| Compound | Symmetry | Theory | Bulk elastic modulus [GPa] |
|---|---|---|---|
| Mn2ZnCuSb2F14 | P2221 | ML-r2SCAN+U+rVV10 | 45 |
| Zn₃AgMg₅ | P6₃/mcm | ML-DFT-r2SCAN | 57 |
| PtHf₃N | Cmcm | ML-DFT-r2SCAN | 198 |
| Rh₃Cu₉Mg₄ | P4/mmm | ML-DFT-r2SCAN | 129 |
| ZnPd₅As | P4/mmm | ML-DFT-r2SCAN | 163 |
| BaLi₂GeSe₄ | I4̄2m | ML-DFT-r2SCAN | 34 |
| Mo₇Cr₅ | C2/m | ML-DFT-r2SCAN | 200 |
| Zn2As3P | C2221 | ML-DFT-r2SCAN | 69 |
| Pt₄Pd₃Nb₂ | C2/m | ML-DFT-r2SCAN | 245 |
| Au₃MoIn₄₈MnHf₆ | Pm | ML-DFT-r2SCAN | 61 |
| NbLaO₄ | Pbcn | ML-r2SCAN+rVV10 | 124 |
| AlHfF7 | P21/c | ML-DFT-r2SCAN | 84 |